Estimated by a model fitted to DFT

ML-predicted r2SCAN run on 3C-SiC, -2 state of Sc_C–V_C pair finished: migration enthalpy = 4.41 eV
ML-estimated r2SCAN run on TiO2, interstitially diffusing W [+2], rutile finished: activation energy for migration = 1.82 eV
ML-r2SCAN run on Al2O3 (space group C2/m), migration of interstitial iron, θ-phase, charge 0 finished: migration enthalpy = 0.14 eV
ML-estimated r2SCAN run on CdTe (space group F-43m), Au migration by the interstitial mechanism, zinc-blende, charge +1 finished: migration barrier = 0.49 eV
estimated r2SCAN run on SnO (space group P4/nmm), Pt_int in charge state +1, tetragonal finished: activation energy for migration = 0.83 eV
ML-estimated HSE06 run on GeO2, +1 state of Br_O bound to a nearest-neighbour O vacancy, α-quartz finished: diffusion barrier = 3.66 eV
ML-estimated r2SCAN run on Si, mobile interstitial W with charge 0, diamond-cubic finished: long-range migration barrier = 2.12 eV
ML-predicted r2SCAN run on ZrO2 (space group P21/c), Si migration by the interstitial mechanism, monoclinic, charge +2 finished: migration barrier = 2.65 eV
ML-estimated r2SCAN run on GaAs (space group F-43m), diffusing S interstitials with charge +2, zinc-blende finished: energy barrier for diffusion (excluding formation) = 1.17 eV
estimated r2SCAN run on zinc-blende ZnTe, Zr interstitial, q = +1 finished: activation energy for migration = 1.26 eV
estimated HSE06 run on wurtzite GaN, interstitial Mo in the +1 charge state finished: hopping barrier for long-range diffusion = 1.43 eV